Rough figures, taken from calculations and perturbed at random.

Here the energy of segregation to the interface from within GaAs for antimony occupying the arsenic site at the boundary between the AlAs layer and the underlying GaAs(001) (0.78×10¹⁴ atoms/cm²) is given by approximate r2SCAN meta-GGA as about -0.02 eV.
As for Ga- or In-site Sn at the In0.5Ga0.5As-on-InP(001) interface (1.43×10¹⁴ atoms/cm²), the energy of segregation to the interface from within In0.5Ga0.5As with approximate HSE06 hybrid DFT comes out at about -0.04 eV.
Next is the Al0.25Ga0.75N/GaN(0001) heterojunction with an interfacial F interstitial (0.95×10¹⁴ atoms/cm²), where approximate r2SCAN meta-GGA puts the energy of segregation to the interface from within Al0.25Ga0.75N at -0.1 eV.
The entry for C in place of Ge or Si at the interface of Si0.5Ge0.5 on Si(111) (0.65×10¹⁴ per cm²) (remark: the alloy is an ordered stand-in) records the approximate r2SCAN meta-GGA energy of segregation to the interface from within Si0.5Ge0.5 as about -0.12 eV.
Applied to an interstitial O atom at the Si0.75Ge0.25-on-Si(110) interface (1.19×10¹⁴ atoms/cm²) (remark: the alloy is an ordered stand-in), approximate r2SCAN meta-GGA gives the energy of segregation to the interface from within Si0.75Ge0.25 as 0.01 eV.
For the energy of segregation to the interface from within In0.5Ga0.5As for tellurium occupying the arsenic site at the boundary between the In0.5Al0.5As layer and the underlying In0.5Ga0.5As(001) (1.44×10¹⁴ atoms/cm²), the approximate HSE06 hybrid DFT value is 0.0 eV.
With the approximate r2SCAN meta-GGA functional, the energy of segregation to the interface from within Al0.25Ga0.75N for Al- or Ga-site In at the Al0.25Ga0.75N-on-GaN(0001) interface (2.85×10¹⁴ atoms/cm²) works out to about 0.02 eV.
The approximate r2SCAN meta-GGA functional places the energy of segregation to the interface from within In0.5Al0.5P for arsenic occupying the phosphorus site at the boundary between the In0.5Al0.5P layer and the underlying In0.5Ga0.5P(001) (1.55×10¹⁴ atoms/cm²) at about -0.06 eV.
For the energy of segregation to the interface from within Al0.5Ga0.5As of tellurium occupying the arsenic site at the boundary between the Al0.5Ga0.5As layer and the underlying GaAs(001) (1.56×10¹⁴ atoms/cm²), approximate HSE06 hybrid DFT yields about 0.1 eV.
Note on the In0.25Ga0.75N/GaN(0001) heterojunction with an interfacial Cl interstitial (2.85×10¹⁴ atoms/cm²): energy of segregation to the interface from within GaN with approximate HSE06 hybrid DFT is -1.1 eV.
For oxygen occupying the arsenic site at the boundary between the AlAs layer and the underlying GaAs(001) (1.56×10¹⁴ atoms/cm²) (remark: a nearly equal site gives another shift), the energy of segregation to the interface from within GaAs at the approximate r2SCAN meta-GGA level of theory is about -1.03 eV.
With approximate r2SCAN meta-GGA, the energy of segregation to the interface from within GaAs for selenium occupying the arsenic site at the boundary between the Al0.25Ga0.75As layer and the underlying GaAs(001) (1.56×10¹⁴ atoms/cm²) is 0.00 eV.
In the case of P replacing Ge or Si at the interface between Ge and the Si(110) substrate (0.8×10¹⁴ atoms/cm²), the solute segregation energy ΔE_seg referenced to a bulk-like site in Si from approximate r2SCAN meta-GGA is about 0.1 eV.
The approximate r2SCAN meta-GGA energy of segregation to the interface from within InP for Sb in place of As or P at the interface of In0.5Al0.5As on InP(001) (1.43×10¹⁴ per cm²) is -0.07 eV.
For substitutional P on Ge or Si sites at the Si0.5Ge0.5/Ge(001) interface (0.78×10¹⁴ atoms/cm²) (remark: the alloy is an ordered stand-in), the energy of segregation to the interface from within Si0.5Ge0.5 at the approximate r2SCAN meta-GGA level of theory is 0.1 eV.
[approximate r2SCAN meta-GGA] The energy of segregation to the interface from within In0.5Al0.5P for Mg replacing Al, Ga or In at the interface of In0.5Al0.5P grown on (001) In0.5Ga0.5P (1.55×10¹⁴ atoms/cm²) is -0.16 eV.
For reference, the approximate HSE06 hybrid DFT energy of segregation to the interface from within In0.5Ga0.5P for tellurium occupying the phosphorus site at the boundary between the In0.5Al0.5P layer and the underlying In0.5Ga0.5P(001) (1.55×10¹⁴ atoms/cm²) is -0.05 eV.
